Values estimated by a neural network for materials that may not exist (not simulated directly).

Q: What does ML-r2SCAN+rVV10 give for NdGa2(10-11) [P6/mmm] deposited on Bi2MoO6(100) [Pca21] (remark: this method failed a lab check)?
A: The work of interfacial separation is 1.7 J/m².

Task: estimate the ML-r2SCAN+rVV10 result for Sb2Se3(101) [Pnma] deposited on As2Se3(010) [P21/c] (remark: this method failed a lab check).
Answer: work of interfacial separation 0.3 J/m²

Q: What does ML-r2SCAN+rVV10 give for PtSi(100) [Pnma] deposited on GaPO4(10-10) [P3121], coincidence cell 3 (remark: this method failed a lab check)?
A: The work of interfacial separation is 0.9 J/m².

Q: What does ML-r2SCAN+rVV10 give for PtCoO2(01-12) [R-3m] deposited on KTaO3(110) [Pm-3m] (remark: this method failed a lab check)?
A: The work of interfacial separation is 1.0 J/m².

Task: estimate the ML-r2SCAN+rVV10 result for P63mc PbI2(0001) [4H polytype] on I-42d CuInSe2(110) (remark: this method failed a lab check).
Answer: work of interfacial separation 0.2 J/m²

Task: estimate the ML-r2SCAN+rVV10 result for TiPtSn(110) [F-43m] deposited on PtGeSe(010) [Pca21] (remark: this method failed a lab check).
Answer: work of interfacial separation 2.1 J/m²

Q: What does ML-r2SCAN+rVV10 give for PbTe(110) [Fm-3m] deposited on Cu(100) [Fm-3m] (remark: this method failed a lab check)?
A: The work of interfacial separation is 1.5 J/m².

Task: estimate the ML-r2SCAN+rVV10 result for Nb2O5(100) [C2/c] deposited on Rb2CaH4(001) [I4/mmm] (remark: this method failed a lab check).
Answer: work of interfacial separation 0.8 J/m²

Task: estimate the ML-r2SCAN+rVV10 result for TiW(110) [Fd-3m] [bcc (110)] deposited on CuBS2(101) [I-42d] (remark: this method failed a lab check).
Answer: work of interfacial separation 2.9 J/m²

Task: estimate the ML-r2SCAN+rVV10 result for Ibam SiSe2(110) on I4/mmm CaO2(001) (remark: this method failed a lab check).
Answer: work of interfacial separation 0.2 J/m²

Task: estimate the ML-r2SCAN+rVV10 result for SnS2(0001) [P-3m1] deposited on GdTaO4(001) [P2/c] (remark: this method failed a lab check).
Answer: work of interfacial separation 0.4 J/m²

Task: estimate the ML-r2SCAN+rVV10 result for Ir2Si(010) [Pnma] deposited on InPO4(010) [Cmcm] (remark: this method failed a lab check).
Answer: work of interfacial separation 1.4 J/m²

Task: estimate the ML-r2SCAN+rVV10 result for Fm-3m CoSi2(111) on P-3m1 Pr2O2S(01-11) (remark: this method failed a lab check).
Answer: work of interfacial separation 1.3 J/m²

Q: What does ML-r2SCAN+rVV10 give for CaMg2Bi2(0001) [P-3m1] deposited on ZrW2(111) [Fd-3m] (remark: this method failed a lab check)?
A: The work of interfacial separation is 2.8 J/m².

Q: What does ML-r2SCAN+rVV10 give for YF3(111) [Pnma] deposited on FeAl3Si2(110) [Pbcn] (remark: this method failed a lab check)?
A: The work of interfacial separation is 1.1 J/m².

Q: What does ML-r2SCAN+rVV10 give for P21/c MoO2(010) on P-3m1 NbAg2P2(0001) (remark: this method failed a lab check)?
A: The work of interfacial separation is 0.8 J/m².